Machine-learned estimates follow: all values approximate what the named method would give, and none is a calculation or measurement. Some random noise has been added.

The short answer is that the estimated HSE06 hybrid DFT pairing energy (neutral defects, positive if bound) for a C-for-Si substitution next to a S-for-Si substitution in zinc-blende Si0.5Ge0.5 (compositionally ordered alloy) is 0.5 eV.
Checked the estimated HSE06 hybrid DFT complex binding energy (neutral defects, isolated defects minus complex) for Au_i-Cr_Ga in InGaZnO4 (P2/m, ordered alloy structure) and got -0.19 eV.
For the overall binding energy of the vacancy-centred GeSnV cluster in diamond cubic Si (Fd-3m) (remark: all defects neutral), estimated HSE06 hybrid DFT yields 1.6 eV.
The estimated HSE06 hybrid DFT prediction for the complex binding energy (neutral defects, positive means attraction) of the Zr_Al–Ni_i complex in 2H-AlN is about 1.3 eV.
Estimated HSE06 hybrid DFT puts the binding energy E_b (neutral pair from neutral constituents, positive means attraction) for F on O's site next to Si on Ge's site in alpha-quartz GeO2 (P3121) at about 0.9 eV.
